Q: What does ML-DFT (r2SCAN) give for Sc3Au3Bi4 [I-43d] (remark: without LO-TO splitting)?
A: The highest phonon wavenumber at q = 0 (without LO–TO splitting) is 187 cm⁻¹.

Q: What does ML-r²SCAN+U give for SrCoF5 [C2/c] (remark: without LO-TO splitting)?
A: The highest phonon wavenumber at q = 0 (without LO–TO splitting) is 587 cm⁻¹.

Q: What does ML-PBE0 give for Cs2LiVO4 [Pm-3n] (remark: without LO-TO splitting)?
A: The highest phonon wavenumber at q = 0 (without LO–TO splitting) is 890 cm⁻¹.

Q: What does ML-r²SCAN+U give for NaMg2O5 [Cmc21] (remark: without LO-TO splitting)?
A: The highest phonon wavenumber at q = 0 (without LO–TO splitting) is 1034 cm⁻¹.

Task: estimate the ML-r²SCAN+U result for Eu3ScO6 [Cmc21] (remark: without LO-TO splitting).
Answer: highest phonon wavenumber at q = 0 (without LO–TO splitting) 636 cm⁻¹

Task: estimate the ML-r²SCANh result for Bi2Cu2ZrO4Se2 [I4/mmm] (remark: without LO-TO splitting).
Answer: highest phonon wavenumber at q = 0 (without LO–TO splitting) 582 cm⁻¹

Task: estimate the ML-r²SCAN+rVV10 result for GdSb3S6 [P21/m] (remark: without LO-TO splitting).
Answer: highest phonon wavenumber at q = 0 (without LO–TO splitting) 341 cm⁻¹

Q: What does ML-r²SCAN+U give for CaZnHgF6 [P-31c] (remark: without LO-TO splitting)?
A: The highest phonon wavenumber at q = 0 (without LO–TO splitting) is 457 cm⁻¹.